* LaLu$_{0.75}$Y$_{0.25}$O$_{3}$–BaSnO$_{3}$ heterointerface (substrate: SrTiO$_{3}$(001)): an ML model of a dielectric-dependent hybrid + spin-orbit coupling (remark: this method failed a lab check) valence band offset (first layer relative to the second layer) 1.2 eV